Machine-learning estimates for possibly hypothetical materials:

With ML-r2SCAN+rVV10, we obtain for amorphous SiC:H (29 at.% Si, 59 at.% C and 12 at.% H, mass density 1.983 g cm⁻³) (remark: a learned potential made the glass) a formation energy of 0.42 eV/atom.

Calculations on a film of WNi4 on InGaAs2(110) with ML-r²SCAN yield an interfacial energy of 0.84 J/m².

With an ML model of the study of a defect (r2SCAN, against HSE06's band edges), we obtain for interstitial H in CaCuTi2O6 (R3) (remark: further charges may be stable) a defect formation energy at mid-gap under the most favorable growth conditions of 0.27 eV.

Calculations on a (11-20)-oriented surface of rhombohedral Sr4SO3 (R3m, rhombohedral) with ML-r2SCAN+rVV10 yield a surface formation energy of 0.78 J/m².

With ML-r²SCAN, we obtain for tetragonal LiYBiH (P4/nmm, tetragonal) a hole eff. mass of 0.240 m_0.

With ML-r²SCAN, we obtain for an amorphous SiO2–HfO2 dielectric stack incorporating a layer of Ce–Po–O with cation fractions of 50% Ce and 50% Po (remark: a learned potential made the glass; this method failed a lab check; the HfO2 is largely crystalline) a Vt shift of -0.709 V.

With ML-r²SCAN, we obtain for the crystalline Hf3Cd–HfSiO4 interface, interfacial oxygen 7 nm⁻² (remark: a learned potential made the glass) a work of adhesion Wad for rigid separation of 2.17 J/m².

With ML-r²SCAN, we obtain for H in Ta at 550 K a free energy of solute segregation to grain boundaries of -0.62 eV.

With ML-r²SCAN, we obtain for the AlTc–HfO2 interface (remark: a learned potential made the glass; this method failed a lab check) an effective work function (EWF) of 3.76 eV.

Calculations on hexagonal C8F (P-6m2, hexagonal) with ML-r²SCAN yield a free-carrier plasma frequency of 4.00 eV.

Calculations on orthorhombic CaMnOS (Pnma, orthorhombic) with ML-r²SCAN yield a bulk modulus of 64 GPa.

Calculations on InxGa1−xAs (x = 0.75)/Al0.4375Ga0.5625As0.9375Sb0.0625, coherently strained to (001)-oriented InP with ML-HSE06+SOC (remark: this method failed a lab check) yield a CBM of Al0.4375Ga0.5625As0.9375Sb0.0625 relative to In0.75Ga0.25As of 0.74 eV.

Calculations on the crystalline MoRuN2–HfO2 interface, interfacial oxygen 7 nm⁻² with ML-r²SCAN (remark: a learned potential made the glass) yield a work of adhesion Wad for rigid separation of 3.29 J/m².

Calculations on a tetragonal Ga2Te5(101)/tetragonal SnO2(100) junction with ML-r2SCAN+rVV10 with HSE06 band edges yield a VBM of Ga2Te5 relative to SnO2 of 2.99 eV.

Calculations on rhombohedral Ba8Sb10O27 (R-3, rhombohedral) with ML-r²SCAN yield an estimated E_gap of 1.15 eV.

With ML-r2SCAN+rVV10 with HSE06 band edges, we obtain for CsCl-type YAg(100) on top of tetragonal ZnF2(100) (remark: this method failed a lab check) an n-type Schottky barrier height of 0.49 eV.

Calculations on the crystalline TiC–SiO2 interface with ML-r²SCAN (remark: a learned potential made the glass; this method failed a lab check) yield an effective work function (EWF) of 4.65 eV.

Calculations on Pd2Cd3 (P2/m) with ML-r²SCAN yield an enthalpy of formation of -0.36 eV/atom.

Calculations on Zn(0001) on Mo2C(110) (ζ-Fe2N structure) with ML-r2SCAN+rVV10 (remark: this method failed a lab check) yield an ideal work of separation of 2.97 J/m².

With ML-r²SCAN, we obtain for a film of Pt2Sn3 on CdTe(110) an interfacial energy of 0.68 J/m².

Calculations on triclinic AuZr3N5 (P-1, triclinic) with ML-r2SCAN+rVV10 yield an estimated E_gap of 0.87 eV.

With ML-r2SCAN+rVV10 with HSE06 band edges, we obtain for Pm on Ge's site in GeSe2 (P21/c) (remark: further charges may be stable; 4f levels left out) a (-1/0) defect level above the top of the valence band of 0.88 eV.

With ML-HSE06+SOC, we obtain for In0.5625Al0.4375As/In0.5625Al0.4375As0.875Sb0.125 on AlSb(001) (remark: this method failed a lab check) a VBM of In0.5625Al0.4375As relative to In0.5625Al0.4375As0.875Sb0.125 of -0.09 eV.

With ML-r²SCAN, we obtain for a (100)-oriented surface of monoclinic GeTa2O6 (C2, monoclinic) a surface formation energy of 0.47 J/m².

With ML-r²SCAN, we obtain for the (103) surface of HfTaPS (Imm2) a surface formation energy of 1.96 J/m².

With ML-HSE06, we obtain for melt-quenched amorphous Ge0.38S0.32Si0.12Te0.12Sb0.06 (remark: a learned potential made the glass) an estimated E_gap (excl. tail states) of 1.73 eV.

With ML-HSE06, we obtain for TiSn4O10 (Immm) an estimated E_gap of 3.72 eV.

Calculations on tetragonal Mg3Cd2O5 (P4/nmm, tetragonal) (temperature: 300 K) with ML-r²SCAN yield an isotopically pure lattice thermal conductivity of 7.6 W/mK.

With ML-r2SCAN+rVV10, we obtain for monoclinic Ta2Se3(10-1)/orthorhombic NiSi(001) (remark: this method failed a lab check) an ideal work of separation of 0.91 J/m².

With ML-r²SCAN, we obtain for a (01-12)-oriented surface of rhombohedral Ca3La (R-3m, rhombohedral) a surface formation energy of 0.56 J/m².

With ML-r2SCAN+rVV10, we obtain for monoclinic Ba2NiP2Au (C2/m, monoclinic) a bulk modulus of 67 GPa.

Calculations on the (31-1) surface of Hf4AuSb (C2/m) with ML-PBEsol yield a surface formation energy of 1.57 J/m².